Germanium on the arsenic site in AsMg$_{2}$P$_{3}$Si$_{2}$ (C2) was studied in ML-HSE06 hybrid DFT (remark: further charges may be stable), where its ε(0/−) − E$_{v}$ equals 1.00 eV.
Within ML-DD-RSH-CAM, interstitial samarium in O$_{6}$Sm$_{3}$Y (R-3) (remark: further charges may be stable; 4f levels left out) is found to have an ε(0/−) − E$_{v}$ of 6.53 eV.
Tin on the indium site in AlCu$_{2}$InTe$_{4}$ (I-4) was studied in ML-r2SCAN+rVV10 with HSE06 band edges (remark: further charges may be stable), where its ε(0/−) − E$_{v}$ equals 1.14 eV.
Within ML-HSE06 hybrid DFT, C on O's site in FeTaO4 (I41md) (remark: further charges may be stable) is found to have an ε(0/−) − E$_{v}$ of 2.24 eV.